# ML estimates for materials that may not exist (not calculations)

[ML-r2SCAN meta-GGA] TaC/F-terminated diamond(001) Schottky junction: specific interfacial energy = -1.92 J m⁻²
[ML-r2SCAN meta-GGA] Ag3Sn/CdSe(0001) Schottky junction: specific interfacial energy = 0.40 J m⁻²
[ML-r2SCAN meta-GGA] Rh2Si on GaN(10-10): specific interfacial energy = 1.68 J m⁻²
[ML-r2SCAN meta-GGA] Ni on AlGaAs2(110): specific interfacial energy = 0.79 J m⁻²
[ML-r2SCAN meta-GGA] ZrB2/InP(001) Schottky junction: specific interfacial energy = 1.28 J m⁻²
[ML-r2SCAN meta-GGA] Ni/diamond(001) Schottky junction: specific interfacial energy = 3.47 J m⁻²
[ML-r2SCAN meta-GGA] Sr on Ga2AsSb(110): specific interfacial energy = -2.41 J m⁻²
[ML-r2SCAN meta-GGA] NiGa/Si(001) Schottky junction: specific interfacial energy = 0.63 J m⁻²
[ML-r2SCAN meta-GGA] ScCu2Ga/BP(110) Schottky junction: specific interfacial energy = 0.88 J m⁻²
[ML-r2SCAN meta-GGA] Hf5Si3/Si(001) Schottky junction, with Pt segregation: specific interfacial energy = 0.54 J m⁻²
[ML-r2SCAN meta-GGA] RhSi on 3C-SiC(110): specific interfacial energy = 2.18 J m⁻²
[ML-r2SCAN meta-GGA] Ni3Sb/AlN(000-1) Schottky junction: specific interfacial energy = 1.99 J m⁻²